## a-Sb39Ge32Te16Se13
ML-r2SCAN+rVV10 results
remark: a learned potential made the glass
density (d): 5.64 g cm⁻³

## a-Ga0.73Mg0.27O0.993N0.248
ML-r2SCAN+rVV10 results
remark: a learned potential made the glass
density (d): 4.70 g cm⁻³

## amorphous 39.5Al2O3-45SiO2-15.5Ta2O5 (mol%)
ML-r2SCAN+rVV10 results
remark: a learned potential made the glass
density (d): 4.00 g cm⁻³

## a-Al0.59Ca0.2Mg0.13Si0.08O0.645N0.487
ML-r2SCAN+rVV10 results
remark: a learned potential made the glass
density (d): 2.97 g cm⁻³

## a-In9Ge6Te85
ML-r2SCAN+rVV10 results
remark: a learned potential made the glass
density (d): 5.71 g cm⁻³

## a-Ge24Ga9Te67
ML-r2SCAN+rVV10 results
remark: a learned potential made the glass
density (d): 5.39 g cm⁻³

## Fe77Hf13Cr10 metallic glass
ML-r2SCAN results
remark: a learned potential made the glass
density (d): 8.95 g cm⁻³

## a-Te58Ge15Se27
ML-r2SCAN+rVV10 results
remark: a learned potential made the glass
density (d): 5.14 g cm⁻³

## a-Ge0.81Mg0.19O0.417N0.929
ML-r2SCAN+rVV10 results
remark: a learned potential made the glass
density (d): 4.52 g cm⁻³

## amorphous 97.4SiO2-2.6In2O3 (mol%)
ML-r2SCAN+rVV10 results
remark: a learned potential made the glass
density (d): 2.40 g cm⁻³

## amorphous Nb77P16B7
ML-r2SCAN results
remark: a learned potential made the glass
density (d): 7.63 g cm⁻³

## a-Ge38In17Se45
ML-r2SCAN+rVV10 results
remark: a learned potential made the glass
density (d): 5.22 g cm⁻³